Estimates, from a fitted model

For each compound: ML-estimated polycrystalline bulk modulus [GPa]; ML-estimated formation enthalpy [eV per atom]; ML-estimated thermal conductivity [W/(cm K)]; ML-estimated Debye temperature θ_D [kelvin]
PbBiSe$_2$Cl (I4/mmm): 38.6 -0.62 0.0054 156
TaRuIrPt (Pmmm): 310 -0.58 0.484 392
H$_3$ReB$_7$: 136 -0.15 0.143 674
Ta$_4$SnO$_{11}$: 174 -2.88 0.0224 338
K6C6SBrNO3: 21.2 -0.94 0.0120 237
Ir$_{0.1}$Rh$_{0.9}$: 275 0.01 1.26 470
RhFe4: 160 -0.06 0.407 383
YGaCu$_2$: 94 -0.44 0.232 284
Yb0.1Al0.9Pd3: 173 -0.65 0.343 309
arsenic monoxide: 15.5 -1.04 0.0371 219
Cr$_2$Cd$_{0.99}$Fe$_{0.01}$Se$_4$ (Fd$\bar{3}$m): 79 -0.72 0.0300 234
CrLiO0.8S1.2: 91 -1.68 0.0269 457
KAuTe$_5$: 19.9 -0.28 0.0063 136
ZnZrSe$_3$: 40.9 -1.24 0.0147 221
ordered Zn$_{0.6}$Cd$_{0.4}$Se: 59 -0.80 0.0310 227
Dy2Sn2S7: 72 -1.35 0.0097 292
ZnCr$_2$Fe$_2$Cu$_2$O$_8$: 156 -1.76 0.0422 473
LiAg2: 63 -0.13 1.38 218
Na3Al0.85Ga0.15F6 (P21/c): 51 -3.39 0.0257 458
SmV5O14: 69 -2.59 0.0189 377
Eu$_4$Ge$_2$O$_7$(OH)$_2$: 76 -2.57 0.0285 331
PtSe: 104 -0.32 0.113 192
RbGaZrO$_4$ (Pna2$_1$): 68 -2.85 0.0214 362
BiPd$_3$ (Fm$\bar{3}$m): 140 -0.29 0.172 192
Pb3CoNb2O9: 115 -2.04 0.0135 327
YN$_6$: 50 -0.04 0.0458 367
K$_4$Al$_4$B$_{19}$: 116 -0.19 0.327 781
LiGaGe$_2$O$_6$: 112 -2.12 0.057 513
Ca$_2$CoSe$_2$F$_2$: 63 -2.51 0.0244 299
LuAsS$_4$: 42.2 -0.95 0.0232 236
Ba$_6$LaO$_7$Br: 64 -3.00 0.0094 263
Rb3BaZn3ClF10: 54 -2.97 0.0116 305